ML estimates for materials that may not exist (not first-principles results).

Calculations on InAs0.9375Sb0.0625/InP0.6875Sb0.3125 on InAs(001) with ML-HSE06 + SOC (remark: this method failed a lab check) yield an electron barrier from the first layer into the second of 0.41 eV.
Calculations on the In0.375Al0.1875Ga0.4375As/InGaAs (In content 56.25%) interface, coherently strained to (001)-oriented InP with ML-HSE06 + SOC (remark: this method failed a lab check) yield an electron barrier from the first layer into the second of -0.26 eV.
With ML-HSE06 + SOC, we obtain for the Ge/SiGe (Ge content 84.375%) interface, coherently strained to (001)-oriented GaAs0.8125P0.1875 (remark: this method failed a lab check) an electron barrier from the first layer into the second of 0.02 eV.
With ML-HSE06 + SOC, we obtain for GaSb/Al0.6875Ga0.3125As0.3125Sb0.6875 on GaSb(110) (remark: this method failed a lab check) an electron barrier from the first layer into the second of 0.24 eV.
With ML-HSE06 + SOC, we obtain for InP/InAs0.75P0.25 on AlSb(001) (remark: this method failed a lab check) an electron barrier from the first layer into the second of -0.34 eV.
Calculations on Si0.28125Ge0.71875/Si0.25Ge0.75 on Si0.6875Ge0.3125(001) with ML-HSE06 + SOC (remark: this method failed a lab check) yield an electron barrier from the first layer into the second of 0.01 eV.
Calculations on the InGaSb (In content 37.5%)/InGaP (In content 87.5%) interface, coherently strained to (001)-oriented InAs0.1875P0.8125 with ML-HSE06 + SOC (remark: this method failed a lab check) yield an electron barrier from the first layer into the second of -0.34 eV.
Calculations on the Si0.0625Ge0.875Sn0.0625/Si0.8125Ge0.125Sn0.0625 interface, coherently strained to (110)-oriented Si0.71875Ge0.28125 with ML-HSE06 + SOC (remark: this method failed a lab check) yield an electron barrier from the first layer into the second of -0.13 eV.